# Neural-network predictions for real and hypothetical materials (not simulated directly)

We ran ML-r2SCAN on Ca2Pt3AuSb4 (P-4m2) and found that its CIELAB lightness is 71.8.
We ran ML-r2SCAN on intermetallic Ba3LaAl4 (P4/mmm) and found that its rms Fermi velocity ⟨v_F²⟩^(1/2) is 5.27 ×10⁵ m/s.
When Zn2SiTe4 (I-4) is calculated with ML-HSE06, the predicted SOC-corrected minimum direct gap is 1.75 eV.
We ran ML-r2SCAN on glauberite (Na2Ca(SO4)2) and found that its Ranganathan–Ostoja-Starzewski anisotropy index is 0.51.
When the sodium copper magnesium fluoride Na2CuMgF6 (P21/c) is calculated with ML-r2SCAN shifted to the HSE06 gap, the refractive index n (λ → ∞) is 1.399.
We ran ML-r2SCAN on the palladium tin antimonide PdSn5Sb4 (I4/mmm) and found that its energy width ΔE of the hyperbolic window is 0.000 eV.
We ran ML-r2SCAN on the ytterbium palladium arsenide YbPdAs (Pnma) and found that its 650 nm reflectance is 34.8 %.
We ran ML-r2SCAN+U on the magnesium manganese fluoride MgMn3F8 (C222) and found that its magnetic moment per atom is 0.002 μ_B/atom.
When K2YP2S7 (C2) is calculated with ML-r2SCAN+rVV10 shifted to the HSE06 gap, the refractive index n (λ = 589 nm) is 2.19.
We ran ML-r2SCAN on the (110) surface plane of thortveitite-type In2Si2O7 (from the bulk band edges) and found that its EA is 4.25 eV.
When SrPtTeO6 (P312) is calculated with ML-r2SCAN shifted to the HSE06 gap, the η_max of an ideal 0.5 μm thick solar cell (direct transitions only) is 0.0 %.
We ran ML-r2SCAN on CaAg4Al8Si (P4mm) and found that its energy of cohesion is 3.52 eV atom⁻¹.